Machine-learning estimates (not calculations)

When Ca5Dy5Al9Ga6O35 (P-1) is calculated with ML-r2SCAN, the formation energy is -3.17 eV per atom.
We ran ML-r2SCAN on the (210) surface plane of triclinic AgGa₂₄B₇N₃₂ (P1) and found that its surface energy is 1.57 J/m².